# Output of a DFT surrogate for known or invented materials

With ML-r2SCAN+rVV10 with HSE06 band edges, we obtain for S on P's site in SrCaP2 in P-62m (in the growth that favours it most) (remark: further charges may be stable) a formation energy with Fermi level in mid gap of 1.30 eV.
With an ML model of the study of a defect (r2SCAN, against HSE06's band edges, with one trapped carrier's self-interaction removed), we obtain for Ca_{Zn} in hexagonal ZnO (zinc monoxide) in P63mc (remark: further charges may be stable) a defect's formation energy in mid-gap, under the growth that favours it of 0.72 eV.